Formula	Space group	Functional	Remark	Result
Cmcm SrSn (010)/C2/m Ga$_2$O$_3$ (100) interface	-	ML-r²SCAN+rVV10	this method failed a lab check	work of separation 0.84 J/m2
bilayer SnF4	-	ML-r²SCAN+rVV10	this method failed a lab check	work of separation 0.472 J/m2
PbNd₂Se₄	I4̄2d	ML-hybrid DFT (HSE06)	without LO-TO splitting	highest-frequency Γ mode without LO–TO splitting 174 1/cm
PtBr$_2$ bilayer	-	ML-r²SCAN+rVV10	this method failed a lab check	work of separation 0.270 J/m2
crystalline Sc$_3$Pd/HfO$_2$ stack, with 4.5 interfacial O atoms per nm²	-	ML-DFT (r2SCAN)	a learned potential made the glass; this method failed a lab check	effective work function 3.42 eV
β-AlIn$_{0.25}$Ga$_{0.75}$O$_3$/β-(Al$_{0.75}$Ga$_{0.25}$)$_2$O$_3$ heterostructure, (010) orientation, at the in-plane lattice constant of β-Ga$_2$O$_3$	-	an ML model of a dielectric-dependent hybrid + SOC	this method failed a lab check	VBM of β-AlIn$_{0.25}$Ga$_{0.75}$O$_3$ relative to β-Al$_{1.5}$Ga$_{0.5}$O$_3$ 0.05 eV
Li3CrF6	Pna21	ML-r²SCAN+U	-	E$_{form}$ -3.18 eV atom⁻¹
Nb$_4$Zn$_3$CrCuW$_2$	C2/c, #15	ML-DFT (r2SCAN)	-	bulk elastic modulus 178 GPa